- W3Ti2O13 (tungsten titanium oxide) [P-1, No. 2]: ML-r2SCAN+U electronic dielectric constant 5.42
- TiAl (101) coating on antifluorite-type Li2O (110): ML-r2SCAN+rVV10 (remark: this method failed a lab check) work of separation W_sep 1.43 J/m²
- BaTi2O5 (barium titanium oxide) [Pnma, No. 62], Sn on the O site (Sn(O)): ML-hybrid DFT (HSE06) (remark: further charges may be stable) (+/0) thermodynamic transition level above the valence band edge 3.46 eV
- WTe2 (001) on a Mg2GeO4 (110) substrate: ML-r2SCAN+rVV10 with HSE06 band edges (remark: this method failed a lab check) φBn 1.60 eV
- P212121 BaGeO3(001) on I41/a CaWO4(101): ML-r2SCAN+rVV10 (remark: this method failed a lab check) work of separation W_sep 0.89 J/m²
- CuPS [Pnma, No. 62]: ML-DFT (r2SCAN) electronic dielectric constant 11.7
- NbIr/SiGe (110) metal-semiconductor junction: ML-r2SCAN with HSE06 band edges (remark: this method failed a lab check) φBn 0.68 eV
- Ti8C5 (0001) on a CoF2 (110) substrate: ML-r2SCAN+rVV10 with HSE06 band edges (remark: this method failed a lab check) φBn 2.40 eV